ML estimates for materials that may not exist (not first-principles results).

Fe2CrPt6 (P-1); ML-r2SCAN meta-GGA; ωp: 3.3 eV
HfBeSi (P63/mmc); ML-r2SCAN meta-GGA; incompressibility: 153 GPa
cubic strontium fluoride (111) covered by cubic strontium fluoride (110); ML-r²SCAN+rVV10 with HSE06 band edges; valence-band edge of the film above that of the substrate: 0.0 eV
Lu15W8MoO48 (P1); ML-r2SCAN meta-GGA; static εr: 20